Estimated by a model fitted to DFT

Q: What does surrogate HSE06 give for the Ca–Ta complex (Ca_Hf–Ta_Hf) in ferroelectric orthorhombic HfO2 (remark: shallow levels aren't counted)?
A: The transition level ε(-6/-7) measured from the VBM is 5.97 eV.